Estimated by a model fitted to DFT

| Crystal | Functional | Remark | Separation work [J/m2] |
|---|---|---|---|
| bcc Na(110) on top of tetragonal CdZnTe₂(100) [zincblende (110)] | ML-estimated r²SCAN+rVV10 | this method failed a lab check: work of separation | 0.71 |
| cubic SrTl(111) on top of cubic Ge(100) | ML-estimated r²SCAN+rVV10 | this method failed a lab check: work of separation | 1.75 |